Crystal, Space group, Theory, Elastic modulus c12 [GPa]
trigonal Fe3Co6NiGa2, #164, ML-r2SCAN meta-GGA, 126
tetragonal Mg4Te3S, #115, ML-r2SCAN+rVV10 and r2SCAN, 25